These calculated values have been blurred a little, so none is exact

According to approximate HSE06, the V$_{\mathrm{Mg}}$-H$_{\mathrm{i}}$ complex in periclase (magnesium oxide) has a complex binding energy (positive means attraction) for V$_{\mathrm{Mg}}^{2-}$ + H$_{\mathrm{i}}^{1-}$ ⇌ (V$_{\mathrm{Mg}}$-H$_{\mathrm{i}}$)$^{3-}$ of -0.5 eV.
According to approximate HSE06, the N$_{\mathrm{O}}$-Cu$_{\mathrm{i}}$ complex in monoclinic hafnium oxide (remark: the host may rearrange around N_O–Cu_i(+6); N_O–Cu_i(+6) may not be converged) has a complex binding energy (positive means attraction) for N$_{\mathrm{O}}^{4+}$ + Cu$_{\mathrm{i}}^{2+}$ ⇌ (N$_{\mathrm{O}}$-Cu$_{\mathrm{i}}$)$^{6+}$ of -1.6 eV.
At the approximate HSE06 level, the H$_{\mathrm{i}}$-H$_{\mathrm{i}}$ complex in 2H-tungsten diselenide shows a complex binding energy (positive means attraction) for neutral defects of 1.84 eV.
According to approximate HSE06, the Ge$_{\mathrm{Zr}}$-V$_{\mathrm{O}}$ complex in monoclinic zirconia has a complex binding energy (positive means attraction) for Ge$_{\mathrm{Zr}}^{2-}$ + V$_{\mathrm{O}}^{0}$ ⇌ (Ge$_{\mathrm{Zr}}$-V$_{\mathrm{O}}$)$^{2-}$ of 0.89 eV.
According to approximate HSE06, the Nb$_{\mathrm{W}}$-V$_{\mathrm{W}}$ complex in tungstenite (tungsten disulfide) (space group P6$_3$/mmc) has a complex binding energy (positive means attraction) for Nb$_{\mathrm{W}}^{1-}$ + V$_{\mathrm{W}}^{0}$ ⇌ (Nb$_{\mathrm{W}}$-V$_{\mathrm{W}}$)$^{1-}$ of 0.17 eV.
At the approximate HSE06 level, the Sc$_{\mathrm{Hf}}$-Sc$_{\mathrm{Hf}}$ complex in ordered Hf$_{0.5}$Zr$_{0.5}$O$_2$ (space group Pc) (long-range-ordered alloy) shows a complex binding energy (positive means attraction) for neutral defects of 1.08 eV.
According to approximate HSE06, the N$_{\mathrm{O}}$-F$_{\mathrm{i}}$ complex in bixbyite indium oxide (remark: N_O–F_i(0) can rearrange into a lower defect; the host may rearrange around N_O–F_i(0); N_O–F_i can rearrange into a lower defect; F_i can rearrange into a lower defect) has a complex binding energy (positive means attraction) for N$_{\mathrm{O}}^{1+}$ + F$_{\mathrm{i}}^{1-}$ ⇌ (N$_{\mathrm{O}}$-F$_{\mathrm{i}}$)$^{0}$ of 0.81 eV.
According to approximate HSE06, the N$_{\mathrm{Si}}$-S$_{\mathrm{Si}}$ complex in diamond cubic silicon has a complex binding energy (positive means attraction) for neutral defects of 3 eV.
According to approximate HSE06, the Sn$_{\mathrm{In}}$-V$_{\mathrm{Zn}}$ complex in IGZO (InGaZnO$_4$) (space group P2/m) (long-range-ordered alloy) (remark: Sn_In–v_Zn can rearrange into a lower defect; the host may rearrange around v_Zn(0)) has a complex binding energy (positive means attraction) for neutral defects of 1.97 eV.
At the approximate HSE06 level, the Al$_{\mathrm{Ge}}$-Al$_{\mathrm{Ge}}$ complex in diamond-cubic germanium (space group Fd$\bar{3}$m) (remark: Al_Ge–Al_Ge(0) may not be converged) shows a complex binding energy (positive means attraction) for Al$_{\mathrm{Ge}}^{1-}$ + Al$_{\mathrm{Ge}}^{1-}$ + 2 h⁺ ⇌ (Al$_{\mathrm{Ge}}$-Al$_{\mathrm{Ge}}$)$^{0}$ of -0.5 eV.
At the approximate HSE06 level, a vacancy of Si next to interstitial H in α-quartz SiO2 (space group P3221) (remark: v_Si–H_i(-1) may not be converged; the host may rearrange around v_Si(-2)) shows a complex binding energy (positive means attraction) for V$_{\mathrm{Si}}^{2-}$ + H$_{\mathrm{i}}^{1+}$ ⇌ (V$_{\mathrm{Si}}$-H$_{\mathrm{i}}$)$^{1-}$ of 4.53 eV.
According to approximate HSE06, a vacancy of Zn next to interstitial H in ZnTe (space group F-43m) (remark: v_Zn–H_i(-3) is lower with its parts further apart) has a complex binding energy (positive means attraction) for V$_{\mathrm{Zn}}^{2-}$ + H$_{\mathrm{i}}^{1-}$ ⇌ (V$_{\mathrm{Zn}}$-H$_{\mathrm{i}}$)$^{3-}$ of -0.47 eV.
According to approximate HSE06, Li on Zn's site next to S on O's site in wurtzite ZnO (space group P63mc) (remark: Li_Zn probably holds its hole too weakly here) has a complex binding energy (positive means attraction) for Fermi energy at the conduction band edge of -0.16 eV.
According to approximate HSE06, S on O's site next to S on O's site in β-Ga2O3 (space group C2/m) (remark: S_O–S_O(+4) may not be converged; the host may rearrange around S_O–S_O(+4); S_O(+4) may not be converged; the host may rearrange around S_O(+4)) has a complex binding energy (positive means attraction) for Fermi level at the host's own trapped hole's level of -4.26 eV.